The numbers that follow are not calculations or measurements: all are machine-learned estimates of what the specified method would give. Some random noise has been added.

Question: For the (La_C–B_i) defect complex in carbon (Fd-3m, #227), what is the binding energy (positive if they attract) (between neutral defects) in ML-predicted HSE06? Answer: 5.0 eV.
Modelling a pair made of arsenic-site hydrogen and aluminum-site hafnium in zinc blende aluminum arsenide with ML-predicted HSE06, one finds that the binding energy (positive if they attract) (between neutral defects) is 2.0 eV.
Within the ML-predicted HSE06 approximation, the binding energy (isolated defects minus complex) for neutral pair from neutral constituents for Mn_B–Agᵢ in h-BN (#194) takes the value 2.1 eV.
The ML-predicted HSE06 defect binding energy (pair and separate parts all uncharged, positive means bound) for 1L WSe2 with Ge on the W sublattice sitting right next to a vacancy left by a missing W atom is 0.8 eV.
Entry for Cl on N's site next to Ti on B's site in h-BN (P63/mmc): ML-predicted HSE06 binding energy (positive if bound) for neutral pair from neutral constituents = about 4.62 eV.
